Q: What does ML-r2SCAN meta-GGA give for barium orthoplumbate in I-42m, No. 121?
A: The vibrational free energy (50 K) is 41.7 meV/atom.

Q: What does ML-r²SCAN+rVV10 give for CsSbP2S6 in P21, No. 4?
A: The vibrational free energy (50 K) is 42.3 meV/atom.

Task: estimate the ML-r2SCAN meta-GGA result for Cs4WF10 in I4, No. 79.
Answer: vibrational free energy (50 K) 38.9 meV/atom

Task: estimate the ML-r2SCAN meta-GGA result for La3Al5O12 in Ia-3d.
Answer: vibrational free energy (50 K) 74.9 meV/atom

Task: estimate the ML-r²SCAN+rVV10 result for CsSmS2 in R-3m, No. 166.
Answer: vibrational free energy (50 K) 26.5 meV/atom

Task: estimate the ML-r²SCAN+rVV10 result for boron monoxide in R-3m, No. 166.
Answer: vibrational free energy (50 K) 133.9 meV/atom

Task: estimate the ML-r²SCAN+rVV10 result for RaTlI2Cl in I4mm, No. 107.
Answer: vibrational free energy (50 K) 10.2 meV/atom

Task: estimate the ML-r²SCAN+rVV10 result for Sr3HoScS6 in R-3c, No. 167.
Answer: vibrational free energy (50 K) 33.6 meV/atom

Q: What does ML-r²SCAN+rVV10 give for KSnAs in P63mc, No. 186?
A: The vibrational free energy (50 K) is 21.7 meV/atom.

Task: estimate the ML-r2SCAN meta-GGA result for CsLiTmF5 in P21/c, No. 14.
Answer: vibrational free energy (50 K) 45.3 meV/atom

Task: estimate the ML-r²SCAN+U result for CaMo(PO4)2 in C2/m.
Answer: vibrational free energy (50 K) 89.4 meV/atom

Q: What does ML-r2SCAN meta-GGA give for ordered Sr0.75Ca0.25CuP in P2/m, No. 10?
A: The vibrational free energy (50 K) is 31.6 meV/atom.

Task: estimate the ML-r2SCAN meta-GGA result for MgB4Te2O13 in Pbcn.
Answer: vibrational free energy (50 K) 106.2 meV/atom

Task: estimate the ML-r²SCAN+rVV10 result for BaGaFeS4 in P4/nbm, No. 125.
Answer: vibrational free energy (50 K) 36.7 meV/atom

Q: What does ML-r²SCAN+rVV10 give for MgY2Te4 in Cmcm, No. 63?
A: The vibrational free energy (50 K) is 20.5 meV/atom.

Q: What does ML-r2SCAN meta-GGA give for CaTc3 in I4/mcm, No. 140?
A: The vibrational free energy (50 K) is 30.2 meV/atom.

Task: estimate the ML-r²SCAN+rVV10 result for ordered ScSbTe2.25Se0.75 in P21/m, No. 11.
Answer: vibrational free energy (50 K) 21.0 meV/atom

Q: What does ML-r²SCAN+rVV10 give for Ba3TeS2 in Immm, No. 71?
A: The vibrational free energy (50 K) is 19.7 meV/atom.

Q: What does ML-r2SCAN meta-GGA give for platinum dinitride in Pa-3, No. 205?
A: The vibrational free energy (50 K) is 100.8 meV/atom.

Task: estimate the ML-r2SCAN meta-GGA result for Cu2CaGeSeS3 in P-1, No. 2.
Answer: vibrational free energy (50 K) 33.7 meV/atom

Task: estimate the ML-r2SCAN meta-GGA result for K2CdSi2O6 in Fdd2, No. 43.
Answer: vibrational free energy (50 K) 74.3 meV/atom

Q: What does ML-r2SCAN meta-GGA give for o-MoRuP?
A: The vibrational free energy (50 K) is 44.5 meV/atom.

Task: estimate the ML-r²SCAN+rVV10 result for Lu2Ga4CoSe10 in P2/m.
Answer: vibrational free energy (50 K) 26.7 meV/atom

Task: estimate the ML-r²SCAN+rVV10 result for Cs2As3 in Fmmm, No. 69.
Answer: vibrational free energy (50 K) 16.7 meV/atom

Q: What does ML-r2SCAN meta-GGA give for Mg2HgSb2 in Pm-3m?
A: The vibrational free energy (50 K) is 18.5 meV/atom.

Q: What does ML-r2SCAN meta-GGA give for SrMnAsBr in P4/nmm, No. 129?
A: The vibrational free energy (50 K) is 23.7 meV/atom.

Task: estimate the ML-r2SCAN meta-GGA result for Ti2Nb3O7(PO4)3 in P2/c, No. 13.
Answer: vibrational free energy (50 K) 86.6 meV/atom

Q: What does ML-r2SCAN meta-GGA give for Y3MnAlO7 in P63, No. 173?
A: The vibrational free energy (50 K) is 64.4 meV/atom.

Task: estimate the ML-r²SCAN+U result for ferrous tantalate in P42/mnm, No. 136.
Answer: vibrational free energy (50 K) 66.4 meV/atom

Task: estimate the ML-r2SCAN meta-GGA result for Sr2Bi2O2S3 in C2/m, No. 12.
Answer: vibrational free energy (50 K) 34.6 meV/atom

Task: estimate the ML-r2SCAN meta-GGA result for Cu4Sn3MoS4 in P21, No. 4.
Answer: vibrational free energy (50 K) 30.3 meV/atom

Q: What does ML-r²SCAN+rVV10 give for H7IrC7SBr2 in Pnma?
A: The vibrational free energy (50 K) is 181.5 meV/atom.